formula & theory & remark & ΔE$_{c}$ (KSbO$_{3}$ relative to SrTiO$_{3}$) [eV] \\
\hline
strontium titanate/potassium metaantimonate heterostructure on a (001) NdScO$_{3}$ substrate & an ML model of a dielectric-dependent hybrid with spin–orbit coupling & this method failed a lab check & -2.44 \\